# Values estimated by a neural network for materials that may not exist

Calculations on calcium manganese pyrophosphate (CaMnP2O7) in P-3, #147 with ML-r2SCAN+U yield an incompressibility of 84 GPa. Calculations on Sb6TcF12 in R-3, #148 with ML-r2SCAN meta-GGA (remark: without LO-TO splitting) yield a maximum zone-center phonon frequency (no LO-TO splitting) of 538 cm-1. With ML-r2SCAN meta-GGA, we obtain for a-SiO2 covered by Y3Ir (remark: a learned potential made the glass) a work of adhesion W_ad for rigid separation of 2.79 J/m^2. Calculations on YInBi3 in Imm2 with ML-HSE06 hybrid DFT yield a predicted electronic band gap of 0.00 eV. Calculations on amorphous Ge18Sb8S55Te19 with ML-r2SCAN+rVV10 (remark: a learned potential made the glass) yield a density (d) of 3.62 g cm⁻³. Calculations on TiAl(101) bonded to Nb2O5(100) with ML-r2SCAN+rVV10 (remark: this method failed a lab check) yield an ideal work of separation of 2.74 J/m^2. With ML-HSE06 hybrid DFT, we obtain for rock-salt radium oxide an electronic dielectric constant of 3.93. Calculations on TaNb6Ir in R-3m with ML-r2SCAN meta-GGA yield a bulk resistivity at room temperature of 14.2 μΩ·cm. Calculations on Mn4Sb2O9 in P3c1, #158 with ML-r2SCAN, with HSE06's ε∞ yield a static relative permittivity of 13.0. With ML-r2SCAN meta-GGA, we obtain for amorphous SiO2/HfO2 with an oxide layer of 75% In and 25% Nd (remark: a learned potential made the glass; this method failed a lab check; the HfO2 is largely crystalline) a change in threshold voltage of -0.275 V. With ML-r2SCAN+rVV10 with HSE06 band edges, we obtain for Pt(001) on Si2N2O(010) (sinoite structure) a barrier height Φ_Bn of 4.64 eV. Calculations on H at an interstitial site (H(i)) in AuPSe4 in P-1, #2 with ML-r2SCAN+rVV10 with HSE06 band edges (remark: further charges may be stable) yield a charge-state transition level (0/-) referenced to the VBM of 1.02 eV. Calculations on a cubic TmAu(110)/rhombohedral TlBiS2(0001) Schottky contact with ML-r2SCAN+rVV10 with HSE06 band edges (remark: this method failed a lab check; 4f levels left out) yield a barrier height Φ_Bn of -0.55 eV. With an ML model of a dielectric-dependent hybrid + SOC, we obtain for the interface of BiScO3 with AgNbO3 grown on LaAl0.5Ga0.5O3(001) (remark: this method failed a lab check) a conduction band step from BiScO3 to AgNbO3 of -1.50 eV. Calculations on TiGeSe3 in R3m, #160 with ML-HSE06+D3 yield a predicted electronic band gap of 0.21 eV. With ML-HSE06 hybrid DFT, we obtain for Cs2Cd2O3 in P2_1/c, #14 a predicted electronic band gap of 2.05 eV.